Estimated by a model fitted to DFT

compound, space group, case, functional, remark, result
monoclinic ZrO2, -, complex of a single Ni interstitial and interstitial C at nearest-neighbour separation, surrogate HSE06, -, binding energy associated with C_i(0) + Ni_i(+1) → C_i–Ni_i(+1) 0.76 eV
cubic diamond (C), -, nearest-neighbor pair of a potassium interstitial and substitutional nitrogen on the carbon sublattice, ML-predicted HSE06, -, "binding energy, neutral complex from neutral partners 3.38 eV"
SiC, F-43m, "N_C bound to a nearest-neighbour C vacancy with charge -2, 3C", ML-predicted HSE06, -, kinetic barrier to long-range diffusion 3.88 eV
m-HfO2, -, vacancy on the O sublattice and N at a site normally held by O side by side, ML-predicted HSE06, -, association energy for N_O(-1) + v_O(0) → N_O–v_O(-1) 0.08 eV
rock-salt MgO, -, nearest-neighbour configuration of substitutional Al on the Mg site and substitutional Se on the O site, ML-predicted HSE06, -, binding energy (positive if they attract) (Al_Mg(+1) + Se_O(0) + 2 e⁻ → Al_Mg–Se_O(-1)) 0.32 eV
AlN, -, "+4 state of interstitial Ti, wurtzite", surrogate r2SCAN, -, migration barrier 2.14 eV
zinc-blende GaP, -, oxygen atom occupying a phosphorus site beside germanium in place of one gallium atom, ML-HSE06, shallow levels aren't counted, +2/0 charge-state transition energy above the VBM 0.62 eV
zinc-blende AlAs, -, "interstitial Si, q = 0", surrogate r2SCAN, -, migration barrier 0.98 eV
"SiGe, ordered as zinc blende (the real alloy is random)", -, "complex of a P_Si substitution and an extra, interstitial chromium atom", ML-HSE06, -, binding energy (positive if they attract) (P_Si(+1) + Cr_i(0) + e⁻ → P_Si–Cr_i(0)) 0.37 eV
hafnon (HfSiO4), -, Ag on Hf's site next to a vacancy of Si, ML-estimated HSE06, shallow levels aren't counted, E(-3/-4) − E_VBM 3.37 eV
zinc-blende GaAs, -, substitutional Cd on the Ga site next to the Mg_Ga substitutional defect, ML-estimated HSE06, -, "energy lowering upon pairing, Cd_Ga(-1) + Mg_Ga(-1) → Cd_Ga–Mg_Ga(-2) -0.3 eV"
quartz-type GeO2, -, Ni_Ge substitutional defect next to one Cu atom in an interstitial position, estimated HSE06, -, binding energy (positive if they attract) (Ni_Ge(-1) + Cu_i(+1) → Ni_Ge–Cu_i(0)) 1.99 eV
β-Ga2O3, -, Nb(i)(+5), surrogate r2SCAN, -, migration enthalpy 1.5 eV
hexagonal BN, -, nearest-neighbour pair of a single P atom replacing N and the Lu_B substitutional defect, ML-HSE06, shallow levels aren't counted, +4/+3 ionization level above the VBM 0.29 eV
ZrSiO4, I41/amd, "Sn_int, q = 0, zircon-type", estimated r2SCAN, -, hopping barrier for long-range diffusion 0.49 eV
A-type La2O3, -, defect pair of Re at the La position and an interstitial vanadium atom, ML-estimated HSE06, -, binding energy (positive if they attract) (Re_La(+2) + vanadium_i(+2) → Re_La–vanadium_i(+4)) 0.33 eV